Machine-learning estimates, not calculations

α-tin(II) oxide, pair made of a phosphorus atom occupying an oxygen lattice site and a lanthanum atom occupying a tin lattice site | ML-predicted HSE | Eb for La_Sn^• + P_O′ + h⁺ → (La_Sn–P_O)^• (> 0 is attractive) 0.57 eV
argutite (germanium(IV) oxide), pair made of a manganese interstitial defect and an oxygen monovacancy | ML-predicted HSE | Eb for neutral pair from neutral constituents (> 0 is attractive) 1.49 eV
4H-carborundum (No. 186), pair made of a zirconium atom occupying a carbon lattice site and a bromine atom occupying a silicon lattice site | ML-predicted HSE | Eb for Br_Si^× + Zr_C^× → (Br_Si–Zr_C)^× (> 0 is attractive) 1.69 eV
CuAu-I ordered InGaAs2 (No. 115), pair made of a lanthanum atom occupying an indium lattice site and a carbon atom occupying an arsenic lattice site, modeled as an ordered alloy | ML-estimated HSE | Eb for C_As′ + La_In^× → (C_As–La_In)′ (> 0 is attractive) 0.26 eV